Surrogate-model predictions

| compound | functional | remark | work of separation [J/m²] |
|---|---|---|---|
| P21/m TiS3(001) on Pnma LaBO3(101) | surrogate r²SCAN+rVV10 | - | 0.4 |
| P63/mmc Ta2GaC(0001) on I41/a SrZnF4(101) | surrogate r²SCAN+rVV10 | this method failed a lab check: work of separation | 2 |
| Pm-3m TiTc(100) on F-43m InAs(100) | surrogate r²SCAN+rVV10 | this method failed a lab check: work of separation | 3.6 |
| Rb2PtCl6 (111) covered by ZnAl2S4 (111) | surrogate r²SCAN+rVV10 | - | 0.7 |
| BaNb4O6 (100) covered by YSe (100) | surrogate r²SCAN+rVV10 | - | 2 |
| Os (10-11) covered by Cd (0001) | surrogate r²SCAN+rVV10 | - | 3 |
| P-6m2 MoP(0001) on P63/mmc MoSe2(0001) | surrogate r²SCAN+rVV10 | this method failed a lab check: work of separation | 2.1 |
| PtS (101) covered by BaSnF6 (10-10) | surrogate r²SCAN+rVV10 | - | 0.5 |
| Zn3Mo2O9 (10-2) covered by MgTe2 (100) | surrogate r²SCAN+rVV10 | - | 0.6 |
| LuNbO4 (22-1) covered by CuGaS2 (101) | surrogate r²SCAN+rVV10 | - | 0.6 |
| AgScO2 (0001) covered by Ag (110) | surrogate r²SCAN+rVV10 | this method failed a lab check: work of separation | 1.7 |
| MgV2O6 (10-1) covered by Mg (0001) | surrogate r²SCAN+rVV10 | this method failed a lab check: work of separation | 1.9 |
| Nb2C (100) covered by Ti6O (0001) | surrogate r²SCAN+rVV10 | - | 4.5 |
| Fm-3m Cu(111) on F-43m CdTe(111)B | surrogate r²SCAN+rVV10 | this method failed a lab check: work of separation | 1.4 |
| AgMg(110) on N-ended TaN(11−21) (ε-TaN structure) | surrogate r²SCAN+rVV10 | this method has passed no lab check, and failed one on pairs that react | 2 |
| Cu3Au (111) bonded to CaCO3 (10−14) (calcite structure) | surrogate r²SCAN+rVV10 | this method failed a lab check: a work of adhesion's change between two substrates | 0.6 |
| Al (111) bonded to HfSi (111) (FeB structure) | surrogate r²SCAN+rVV10 | this method has passed no lab check, and failed one on pairs that react | 2.3 |
| P63/mmc VP(10-10) on Cmcm CaTi2O4(001) | surrogate r²SCAN+rVV10 | - | 1.4 |
| Nb3B2 (111) covered by MnAs (10-11) | surrogate r²SCAN+rVV10 | - | 3.3 |
| PdS (101) covered by CoPt (100) | surrogate r²SCAN+rVV10 | this method failed a lab check: work of separation | 2.6 |
| FeRh (110) covered by Ta2N (10-10) | surrogate r²SCAN+rVV10 | - | 3.8 |
| P63/mmc Ti2AlN(0001) on P-1 Bi4O7(010) | surrogate r²SCAN+rVV10 | this method failed a lab check: work of separation | 3.8 |
| Pb (001) bonded to Ca-ended CaTiO3 (010) (orthorhombic perovskite structure) | surrogate r²SCAN+rVV10 | this method failed a lab check: a work of adhesion's change between two substrates | 0.4 |
| CdCN2 (01-12) covered by Zr2Se (100) | surrogate r²SCAN+rVV10 | this method failed a lab check: work of separation | 1 |